Estimated by a model fitted to DFT

We ran ML-estimated r2SCAN+rVV10 on Ta2Ni (110) (I4/mcm)/TaO2 (100) (P42/mnm) and found that its work of separation (WoS) is 3.58 J/m².

When the La (111)–Mo2N (001) interface is calculated with ML-estimated r2SCAN+rVV10 (remark: this method has passed no lab check, and failed one on pairs that react), the interfacial cleavage energy is 2.75 J/m².

When K3Sb (0001) (P63/mmc)/SrBiO3 (011) (P21/c) is calculated with ML-estimated r2SCAN+rVV10, the work of separation (WoS) is 1.05 J/m².

We ran ML-estimated r2SCAN+rVV10 on ZnGeP2 (100) (I-42d)/CaO (100) (Fm-3m) and found that its work of separation (WoS) is 0.48 J/m².